compound; symmetry; functional; remark; result
As2Rh3; P-4m2; ML-r2SCAN; -; B0 187 GPa
Na2MoSe4; Pnma; ML-r2SCAN+rVV10; -; B0 20.3 GPa
Ge0.875Sn0.125/In0.25Al0.75As0.3125P0.6875 on Si0.75Ge0.25(001); -; ML-HSE06 + SOC; this method failed a lab check; Ec(second layer) - Ec(first layer) -0.06 eV
Ca-B-Al-O glass (cation ratio Ca:B:Al = 40:33:27); -; ML-r2SCAN+rVV10; a learned potential made the glass; density 2.74 g/cm³